Within ML-r²SCAN+U, InTaSrBa3O8 (space group Cmmm) is found to have an average electron effective mass of 0.77 mₑ.
Within ML-r2SCAN, In2BaGe3O10 (space group Aem2) is found to have an average electron effective mass of 0.34 mₑ.
KRbI2 (space group R-3m) was studied in ML-r²SCAN+rVV10, where its average electron effective mass equals 0.34 mₑ.
Within ML-r²SCAN+rVV10, InPbCsBr6 (space group P312) is found to have an average electron effective mass of 1.23 mₑ.
Within ML-r2SCAN, CuRuK2H6 (space group P-3m1) is found to have an average electron effective mass of 1.21 mₑ.
Within ML-r²SCAN+rVV10, MnEu2Br6 (space group P21/c) is found to have an average electron effective mass of 1.79 mₑ.
SrCuO2 (space group P3121) was studied in ML-HSE06 with spin-orbit coupling where it matters, over all directions, where its average electron effective mass equals 3.4 mₑ.
Bi4Ti6Lu3Li3O24 (space group Fdd2) was studied in ML-r2SCAN, where its average electron effective mass equals 1.21 mₑ.
SmKCs2Cl6 (space group P1) was studied in ML-r²SCAN+rVV10, where its average electron effective mass equals 3.6 mₑ.
Y4TiO4S4 (space group Cm) was studied in ML-r2SCAN, where its average electron effective mass equals 1.33 mₑ.
Within ML-r²SCAN+rVV10, Te8H10Co2N4O10S (space group P-1) is found to have an average electron effective mass of 2.9 mₑ.
Yb4Ge3O9F6 (space group Cmcm) was studied in ML-r2SCAN, where its average electron effective mass equals 38 mₑ.
Within ML-r²SCAN, without spin-orbit coupling, over all directions, Si2PbAu6O9 (space group P-31m) is found to have an average electron effective mass of 0.57 mₑ.
Within ML-r²SCAN+rVV10, HgFrAs (space group Cm) is found to have an average electron effective mass of 0.36 mₑ.
Ga2HgTe4 (space group I-42m) was studied in ML-r2SCAN, where its average electron effective mass equals 0.127 mₑ.
Au2TiMgSb2 (space group I-42d) was studied in ML-r2SCAN, where its average electron effective mass equals 0.92 mₑ.